The (115) surface of Sc3FePd2 in P4/mmm was studied in ML-RPBE, where its adsorption energy of OH by RPBE equals -1.9 eV.
the (110) Ca6ZrSe8 surface in Fm-3m, No. 225 was studied in an ML model of the study of adsorption in HSE06 (starting from r2SCAN+rVV10's structures), where its adsorption energy of CO by HSE06 equals -0.5 eV.
Within an ML model of the study of adsorption in HSE06+D4 (starting from r2SCAN's structures), the (110) Nb3Si surface in I-4, No. 82 is found to have an adsorption energy of N by HSE06+D4 of -2.2 eV.
Within ML-r²SCAN, the (110) Ir2Hg2Zn surface in I4/mmm, No. 139 is found to have an adsorption energy of NH3 by r2SCAN of -0.8 eV.